According to ML-r2SCAN meta-GGA, La$_{2}$TiP$_{2}$N$_{6}$ (R$\bar{3}$m) has a valence-band hole effective mass within the ab plane of 0.75 m_0.

According to ML-r2SCAN meta-GGA, IrCu$_{14}$Ag (P4/mmm) has a figure of merit ρλ along the optimal transport axis of 11.0 ×10⁻¹⁶ Ω m².

According to ML-r²SCAN+rVV10, cubic KMgH$_{3}$(110) grown on tetragonal AlInP$_{2}$(100) [zincblende (110)], fit 2 has an interface dipole of -1.72 eV.

At the ML-r2SCAN meta-GGA level, GeOF$_{2}$ (Pbcm) shows a r2SCAN-calculated gap in the absence of spin-orbit effects of 4.75 eV.

According to ML-r2SCAN meta-GGA, GeAsN3 (P21) has a universal elastic anisotropy (A$_{U}$) of 0.94.

According to ML-r2SCAN meta-GGA, AlCu$_{5}$ (P4/mmm) has a L* of 84.4.

According to ML-r²SCAN+rVV10, Na$_{2}$Cu$_{4}$BiO$_{5}$ (P$\bar{3}$m1) has a magnitude of the spin polarization at the Fermi level of 39.4 %.

According to ML-r²SCAN+rVV10, cubic ThP(100) grown on orthorhombic LaOS(110), fit 2 has a minimum interfacial distance of 2.36 Å.